Estimates, from a fitted model

# ML-estimated melting temperature T_m [kelvin]; ML-estimated modulus of compression [GPa]; ML-estimated linear thermal expansion coefficient [10⁻⁶/K]; ML-estimated highest phonon frequency [cm^-1]; ML-estimated shear modulus [GPa]
Ca3CrF5, 1490, 71, 15.7, 446, 36.8
Gd2Sn, 1898, 55, 12.8, 151, 32.6
Mn2GeSb4S10, 906, 31.4, 14.2, 370, 17.0
BaTeS4, 946, 24.7, 16.4, 402, 12.8
orthorhombic aluminum monobromide (Cmcm), 709, 19.7, 26.4, 288, 12.5
MnGaNi0.4Pt1.6, 1446, 172, 12.6, 236, 46.2
Cs3PrBr6, 1035, 13.2, 34.7, 166, 6.0
orthorhombic F3OAs (Pna21), 354, 15.1, 23.1, 1038, 11.3
Ca4CeN4, 1717, 89, 12.2, 613, 46.5
Gd2TiO5, 2386, 132, 8.3, 791, 65
cubic SeI4 (Pa-3), 389, 10.1, 42.3, 220, 5.4
MnCr2O3.2C0.8, 1781, 146, 7.6, 887, 65
Sn7Co3, 1098, 110, 14.7, 237, 58
orthorhombic Ti3S (Pnma), 1869, 142, 10.4, 422, 63
Cd2Si, 854, 63, 16.2, 208, 33.3
Na2NbCl7, 616, 12.7, 32.8, 370, 6.9